ML-r²SCAN+rVV10 gives monolayer antimonene on Cu(110) an unrelaxed work of separation W_sep of 1.31 J/m^2.
ML-r²SCAN+rVV10 predicts that ML BiOI in contact with VSe2 has an unrelaxed work of separation W_sep of 0.25 J/m^2.
ML-r²SCAN+rVV10 gives monolayer TiS3 on NiAl(110) an unrelaxed work of separation W_sep of 1.10 J/m^2.
ML-r²SCAN+rVV10 predicts that ML BiOBr in contact with As (01-12) has an unrelaxed work of separation W_sep of 0.27 J/m^2.
ML-r²SCAN+rVV10 predicts that ML ZrSe2 in contact with Rh (100) has an unrelaxed work of separation W_sep of 1.70 J/m^2.
ML-r²SCAN+rVV10 predicts that ML arsenene in contact with Au (110) has an unrelaxed work of separation W_sep of 1.00 J/m^2.
ML-r²SCAN+rVV10 gives monolayer PbI2 on Mo(110) an unrelaxed work of separation W_sep of 2.13 J/m^2.
ML-r²SCAN+rVV10 gives ML ZrS2 in contact with Cd (0001) an unrelaxed work of separation W_sep of 0.59 J/m^2.
ML-r²SCAN+rVV10 gives ML WSi2N4 in contact with TiC (100) an unrelaxed work of separation W_sep of 0.40 J/m^2.
ML-r²SCAN+rVV10 gives ML ZrSe2 in contact with Fe (110) an unrelaxed work of separation W_sep of 1.62 J/m^2.
ML-r²SCAN+rVV10 predicts that ML WSe2 in contact with AuIn2 (111) has an unrelaxed work of separation W_sep of 0.39 J/m^2.
ML-r²SCAN+rVV10 predicts that monolayer MoTe2 on VN(100) has an unrelaxed work of separation W_sep of 0.61 J/m^2.
ML-r²SCAN+rVV10 predicts that ML PtS2 in contact with Al (100) has an unrelaxed work of separation W_sep of 0.82 J/m^2.
ML-r²SCAN+rVV10 predicts that monolayer ZrNCl on AuIn2(111) has an unrelaxed work of separation W_sep of 0.29 J/m^2.
ML-r²SCAN+rVV10 gives ML SnSe2 in contact with Ti (10-11) an unrelaxed work of separation W_sep of 7.44 J/m^2.
ML-r²SCAN+rVV10 gives ML WSi2N4 in contact with Sb (01-12) an unrelaxed work of separation W_sep of 0.32 J/m^2.
ML-r²SCAN+rVV10 predicts that monolayer PtSe2 on Pd(110) has an unrelaxed work of separation W_sep of 1.77 J/m^2.
ML-r²SCAN+rVV10 predicts that ML α-In2Se3 (octahedral In down) in contact with VS2 has an unrelaxed work of separation W_sep of 0.25 J/m^2.
ML-r²SCAN+rVV10 gives monolayer ZrS2 on Mo(111) an unrelaxed work of separation W_sep of 2.56 J/m^2.
ML-r²SCAN+rVV10 gives monolayer BiOBr on Sn(101) an unrelaxed work of separation W_sep of 0.26 J/m^2.
ML-r²SCAN+rVV10 gives ML TiS3 in contact with Au (100) an unrelaxed work of separation W_sep of 0.71 J/m^2.
ML-r²SCAN+rVV10 gives monolayer Bi2Se3 on Ag(110) an unrelaxed work of separation W_sep of 0.84 J/m^2.
ML-r²SCAN+rVV10 predicts that ML BiOBr in contact with Ir (110) has an unrelaxed work of separation W_sep of 0.76 J/m^2.
ML-r²SCAN+rVV10 predicts that ML SnO in contact with Cu (100) has an unrelaxed work of separation W_sep of 1.24 J/m^2.